According to ML-HSE06 hybrid DFT, CuSc3O6 (R-3) has a predicted band gap of 2.64 eV.

According to ML-r2SCAN+rVV10, Ge0.23Sb0.11Te0.42Se0.24 glass (remark: a learned potential made the glass) has a density of 5.18 g/cm³.

At the ML-r2SCAN+D3 level, Ge0.29Si0.06Sb0.17Se0.48 glass (remark: a learned potential made the glass) shows a formation energy of -0.12 eV/atom.

According to ML-r2SCAN with HSE06's shift, Zr0.53Si0.26Nb0.21O2.1 glass (remark: a learned potential made the glass; this method failed a lab check) has a predicted Tauc gap of 4.58 eV.